The following values are all machine-learning estimates of the named functional's results, rather than calculations or measurements. Some random noise has been added.

Evaluating the defect-pair binding energy (all species neutral, positive for attraction) for SiGe (F-43m) with Cr at a site normally held by Si sitting right next to Ag on the Si sublattice with ML-estimated HSE06 gives about 0.5 eV.
As for the complex formed when an extra Ti atom between lattice sites joins the vacancy-dopant cluster P4V in silicon, the trapping energy (energy released when the neutral cluster binds one more neutral interstitial) with ML-estimated HSE06 comes out at 2.42 eV.
We report the ML-estimated HSE06 binding energy (energy released when two neutral defects form a neutral pair) for Y substituting for Si and Ru substituting for Si on neighbouring sites in Si as about 1.9 eV.
ML-estimated HSE06 | substitutional Mo and Nb at an interstitial site side by side in silicon | neutral binding energy (referenced to the two isolated neutral defects, positive if pairing is favoured) | about 2.0 eV
This section concerns Zn substituting for Ge and the Bi-on-Ge substitution side by side in SiGe (F-43m), whose pair binding energy (energy of the isolated neutral defects minus that of the neutral pair) in ML-estimated HSE06 is 1.15 eV.
System: the nearest-neighbour configuration of a substitutional As atom and a single Li atom replacing Ge in Ge (Fd-3m); functional: ML-estimated HSE06; complex binding energy (sum of the two neutral formation energies minus that of the neutral pair): about 1.77 eV.
The ML-estimated HSE06 capture energy (drop in energy on adding one neutral interstitial to the neutral cluster) for silicon containing the B interstitial attached to a vacancy decorated with four Sn on adjacent substitutional sites is 4.8 eV.
Our ML-estimated HSE06 estimate of the defect-pair binding energy for Ag occupying one Si site and Sr on the Ge sublattice in adjacent positions in the SiGe lattice (remark: all defects neutral) is 1.7 eV.
